None of the values below was calculated or measured; each is a machine-learned estimate of what the named method would yield. Some random noise has been added.

[ML-r2SCAN] The interface segregation energy for Be at a site normally held by Si at the interface that Si(001) forms with RhIn (remark: an idealized interface) is -1.6 eV.
System: the amorphous Hf0.7Ga0.3O1.85/SiGe3(001) heterointerface hosting Bi on a host lattice site (remark: an idealized interface; a learned potential made the glass); functional: ML-r2SCAN; energy of segregation (dopant at the optimal interface site minus dopant in the semiconductor): about -0.8 eV.
According to ML-r2SCAN, the segregation energy (best interface site versus semiconductor bulk, negative values favour pile-up) for substitutional C on the Si site located at the Si(110)/Gd3Si5 (AlB2 type with ordered vacancies) boundary (remark: an idealized interface) equals -1.4 eV.
System: substitutional Si on the Ge site located at the Ge(110)/Ni2Si (Co2Si type) boundary (remark: an idealized interface); functional: ML-r2SCAN; best-site segregation energy: -0.5 eV.
Turning to Ti3Ir on Si(110) with Na at an interstitial site at the interface (remark: an idealized interface), the ML-r2SCAN segregation energy (minimum dopant energy over interface sites minus its energy within the semiconductor) amounts to -0.9 eV.
Based on ML-r2SCAN, the interfacial dopant segregation energy for interstitial Zr at an interface site in the NbPd3 (relaxed from COD 1538101)/Ge(001) stack (remark: an idealized interface) is estimated at -2.1 eV.
In the ML-r2SCAN description of interstitial C at the boundary between Si(001) and a film of amorphous Sc0.8Y0.2O1.5 (remark: an idealized interface; a learned potential made the glass), the segregation energy is -1.82 eV.
